Rough figures, taken from calculations and perturbed at random

HfZrO<sub>4</sub> in Pc, La<sub>Hf</sub>–Ta<sub>Hf</sub> complex, modeled as an ordered alloy / approximate HSE06 (remark: the host may rearrange around La_Hf–Ta_Hf(+2)) / (+2/+1) defect level above the top of the valence band 0.63 eV
monoclinic ZrO<sub>2</sub>, vacancy-assisted diffusion of substitutional C on O sites, net charge 0 / approximate r²SCAN / migration barrier E<sub>m</sub> in the [0 1 0] direction 2.09 eV
GaSb in F-43m, Pt migration by the interstitial mechanism, zinc-blende, charge 0 / approximate HSE06 / migration barrier for 3D percolation 0.53 eV
bixbyite Y<sub>2</sub>O<sub>3</sub>, Ca<sub>i</sub> migration, doubly positive / approximate r²SCAN / migration barrier for 3D percolation 1.25 eV
diamond-cubic Ge in Fd-3m, Sb<sub>Ge</sub>–Sb<sub>Ge</sub> complex / approximate HSE06 / E<sub>bind</sub> (p-type limit, E<sub>F</sub> = E<sub>v</sub>, positive means attraction) -0.5 eV
C in Fd-3m, P<sub>C</sub>–V<sub>C</sub> complex / approximate HSE06 / E<sub>bind</sub> ((P<sub>C</sub>-V<sub>C</sub>)<sup>0</sup> from P<sub>C</sub><sup>+1</sup> + V<sub>C</sub><sup>-1</sup>, positive means attraction) 6.35 eV
diamond cubic Si in Fd-3m, As<sub>Si</sub>–In<sub>Si</sub> complex / approximate HSE06 / E<sub>bind</sub> ((As<sub>Si</sub>-In<sub>Si</sub>)<sup>0</sup> from As<sub>Si</sub><sup>+1</sup> + In<sub>Si</sub><sup>-1</sup>, positive means attraction) 0.96 eV
wurtzite GaN in P63mc, P on N's site next to interstitial F / approximate HSE06 (remark: F_i can rearrange into a lower defect) / E<sub>bind</sub> (neutral defects, positive means attraction) 0.64 eV
m-HfO<sub>2</sub>, S<sub>O</sub>–Zr<sub>Hf</sub> complex / approximate HSE06 / (+4/+2) defect level above the top of the valence band 1.27 eV
hexagonal La<sub>2</sub>O<sub>3</sub>, vacancy-assisted diffusion of substitutional Sc on La sites, triply negative / approximate r²SCAN / migration barrier in the (0 0 1) plane 1.99 eV
sinoite (Si<sub>2</sub>N<sub>2</sub>O), Al<sub>Si</sub>–O<sub>N</sub> complex / approximate HSE06 / E<sub>bind</sub> (neutral defects, positive means attraction) 4.9 eV
rutile GeO<sub>2</sub>, Hf<sub>i</sub> migration, doubly positive / approximate r²SCAN (remark: At the lowest form or the saddle a carrier is only weakly bound, and spreads over much of the supercell) / migration barrier in the (0 0 1) plane 2.48 eV
wurtzite ZnO in P6<sub>3</sub>mc, Cu<sub>Zn</sub>–N<sub>O</sub> complex / approximate HSE06 / E<sub>bind</sub> (neutral defects, positive means attraction) 0.29 eV
CaF2 in Fm-3m, La on Ca's site next to Y on Ca's site / approximate HSE06 (remark: the host may rearrange around La_Ca–Y_Ca(0)) / E<sub>bind</sub> (neutral defects, positive means attraction) 0.93 eV
α-Al<sub>2</sub>O<sub>3</sub>, Si<sub>Al</sub> / approximate HSE06 (remark: some electrons of Si_Al(-2) may be the host's own; some electrons of Si_Al(-3) may be the host's own) / (-2/-3) defect level above the top of the valence band 7.28 eV
BAs in F-43m, Sc migration by the vacancy mechanism, zinc-blende, on B's site, paired with a vacancy of B, charge -3 / approximate r²SCAN / migration barrier for 3D percolation 4.04 eV
fluorite-type CoSi<sub>2</sub>, vacancy-assisted diffusion of substitutional Cu on Co sites / approximate r²SCAN / migration barrier for 3D percolation 2.84 eV
HfSiO<sub>4</sub> in I4<sub>1</sub>/amd, F<sub>O</sub>–V<sub>O</sub> complex / approximate HSE06 / E<sub>bind</sub> (E<sub>F</sub> = E<sub>v</sub> + E<sub>g</sub>/2, positive means attraction) 0.08 eV
wurtzite BeO in P6<sub>3</sub>mc, B<sub>Be</sub>–F<sub>O</sub> complex / approximate HSE06 (remark: B_Be–F_O can rearrange into a lower defect) / E<sub>bind</sub> (neutral defects, positive means attraction) 3.06 eV
monoclinic Ga<sub>2</sub>O<sub>3</sub>, Zr<sub>Ga</sub>–O<sub>i</sub> complex / approximate HSE06 / (+1/-1) defect level below the bottom of the conduction band 1.75 eV
quartz (SiO<sub>2</sub>) in P3<sub>2</sub>21, N<sub>O</sub>–S<sub>O</sub> complex / approximate HSE06 (remark: the host may rearrange around N_O–S_O(+2)) / E<sub>bind</sub> ((N<sub>O</sub>-S<sub>O</sub>)<sup>+2</sup> from N<sub>O</sub><sup>+1</sup> + S<sub>O</sub><sup>+1</sup>, positive means attraction) 1.69 eV
zinc-blende ZnS, P<sub>i</sub> migration, singly negative / approximate r²SCAN / migration barrier for 3D percolation 0.99 eV
4H-SiC, As<sub>Si</sub>–V<sub>Si</sub> complex / approximate HSE06 (remark: As_Si–v_Si(0) can rearrange into a lower defect; As_Si–v_Si can rearrange into a lower defect; v_Si can rearrange into a lower defect) / E<sub>bind</sub> ((As<sub>Si</sub>-V<sub>Si</sub>)<sup>0</sup> from As<sub>Si</sub><sup>+1</sup> + V<sub>Si</sub><sup>-1</sup>, positive means attraction) 0.62 eV
InGaZnO<sub>4</sub> in P2/m, Mg<sub>Zn</sub>–V<sub>In</sub> complex, modeled as an ordered alloy / approximate HSE06 (remark: Mg_Zn–v_In(-3) can rearrange into a lower defect; Mg_Zn–v_In can rearrange into a lower defect) / E<sub>bind</sub> ((Mg<sub>Zn</sub>-V<sub>In</sub>)<sup>-3</sup> from Mg<sub>Zn</sub><sup>0</sup> + V<sub>In</sub><sup>-3</sup>, positive means attraction) -0.03 eV
ordered zinc-blende InGaAs<sub>2</sub>, He<sub>i</sub> migration, net charge 0 / approximate HSE06 / migration barrier in the (0 0 1) plane 0.11 eV
wurtzite AlN in P63mc, Zr on Al's site next to a vacancy of Al / approximate HSE06 (remark: v_Al can rearrange into a lower defect) / E<sub>bind</sub> ((Zr<sub>Al</sub>-V<sub>Al</sub>)<sup>-1</sup> from Zr<sub>Al</sub><sup>+1</sup> + V<sub>Al</sub><sup>-2</sup>, positive means attraction) 1.71 eV
zinc-blende GaP in F-43m, O on P's site next to S on P's site / approximate HSE06 (remark: the host may rearrange around O_P–S_P(0)) / E<sub>bind</sub> (neutral defects, positive means attraction) 1.36 eV
2H-MoS<sub>2</sub>, Re<sub>Mo</sub>–V<sub>Mo</sub> complex / approximate HSE06 / (-1/-2) defect level above the top of the valence band 1.52 eV
C-type Sc<sub>2</sub>O<sub>3</sub>, V<sub>O</sub>–V<sub>O</sub> complex / approximate HSE06 / E<sub>bind</sub> (Fermi level at the host's own trapped hole's level, positive means attraction) -0.86 eV
alpha-SnO, F<sub>O</sub>–K<sub>Sn</sub> complex / approximate HSE06 / E<sub>bind</sub> (p-type limit, E<sub>F</sub> = E<sub>v</sub>, positive means attraction) 0.72 eV
BN in F-43m, Na migration by the interstitial mechanism, zinc-blende, charge +1 / approximate r²SCAN / migration barrier for 3D percolation 1.53 eV
cubic In<sub>2</sub>O<sub>3</sub>, Mo<sub>In</sub>–F<sub>i</sub> complex / approximate HSE06 (remark: F_i can rearrange into a lower defect) / E<sub>bind</sub> (neutral defects, positive means attraction) 2.26 eV